crystal, method, remark, estimated optical gap E_opt from Tauc extrapolation [eV]
amorphous Si66K34 oxynitride with 32% N, ML-r2SCAN with HSE06's shift, a learned potential made the glass; this method failed a lab check, 4.96
"amorphous S-Ge-Ba (22 at.% Ge and 9 at.% Ba, balance S)", ML-r2SCAN with HSE06's shift, a learned potential made the glass; this method failed a lab check, 2.61
amorphous Nb53Ta47 oxide, ML-r2SCAN with HSE06's shift, a learned potential made the glass; this method failed a lab check, 4.27
amorphous Ti19Se63S18, ML-r2SCAN with HSE06's shift, a learned potential made the glass; this method failed a lab check, 1.44
amorphous Ti73B27 oxide, ML-r2SCAN with HSE06's shift, a learned potential made the glass; this method failed a lab check, 4.08
amorphous Ba-La-O (cation ratio Ba:La = 53:47), ML-r2SCAN with HSE06's shift, a learned potential made the glass; this method failed a lab check, 4.10
amorphous Ge23As28Se34S15, ML-r2SCAN with HSE06's shift, a learned potential made the glass; this method failed a lab check, 1.41
"amorphous As-Te-Ge-Se (34 at.% Te, 20 at.% Ge and 11 at.% Se, balance As)", ML-r2SCAN with HSE06's shift, a learned potential made the glass; this method failed a lab check, 0.76
amorphous Al24.1Hf14.8O52N9.2, ML-r2SCAN with HSE06's shift, a learned potential made the glass; this method failed a lab check, 4.63
amorphous Ge66N29La5 oxide, ML-r2SCAN with HSE06's shift, a learned potential made the glass; this method failed a lab check, 4.67
amorphous Hf-Al-La-Ta-O (cation ratio Hf:Al:La:Ta = 54:22:19:5), ML-r2SCAN with HSE06's shift, a learned potential made the glass; this method failed a lab check, 5.40
amorphous Ge-Ti-W-O (cation ratio Ge:Ti:W = 60:23:17), ML-r2SCAN with HSE06's shift, a learned potential made the glass; this method failed a lab check, 4.48
"amorphous Ge-Ga-S-As (25 at.% Ga, 24 at.% S and 20 at.% As, balance Ge)", ML-r2SCAN with HSE06's shift, a learned potential made the glass; this method failed a lab check, 0.87
amorphous Si34.8Mg1.1O51.3N12.8, ML-r2SCAN with HSE06's shift, a learned potential made the glass; this method failed a lab check, 5.83
amorphous Ba-Si-Sr-O (cation ratio Ba:Si:Sr = 54:36:10), ML-r2SCAN with HSE06's shift, a learned potential made the glass; this method failed a lab check, 5.23
amorphous W-B-Ta-Hf-O (cation ratio W:B:Ta:Hf = 51:26:17:6), ML-r2SCAN with HSE06's shift, a learned potential made the glass; this method failed a lab check, 4.19
amorphous W-Al-O (cation ratio W:Al = 51:49), ML-r2SCAN with HSE06's shift, a learned potential made the glass; this method failed a lab check, 4.30
amorphous P-Si-Ca-O (cation ratio P:Si:Ca = 51:38:11), ML-r2SCAN with HSE06's shift, a learned potential made the glass; this method failed a lab check, 7.51
amorphous Zr-P-O (cation ratio Zr:P = 89:11), ML-r2SCAN with HSE06's shift, a learned potential made the glass; this method failed a lab check, 5.13
"amorphous Se-Sb-Sn (20 at.% Sb and 8 at.% Sn, balance Se)", ML-r2SCAN with HSE06's shift, a learned potential made the glass; this method failed a lab check, 1.19
amorphous Si27.9Ba9.8O55.4N6.8, ML-r2SCAN with HSE06's shift, a learned potential made the glass; this method failed a lab check, 5.64
amorphous B6Ge5Nb89, ML-r2SCAN with HSE06's shift, a learned potential made the glass; this method failed a lab check, 2.81
"amorphous Se-S-As (42 at.% S and 15 at.% As, balance Se)", ML-r2SCAN with HSE06's shift, a learned potential made the glass; this method failed a lab check, 1.77
amorphous Y-La-Zr-O (cation ratio Y:La:Zr = 58:28:14), ML-r2SCAN with HSE06's shift, a learned potential made the glass; this method failed a lab check, 5.20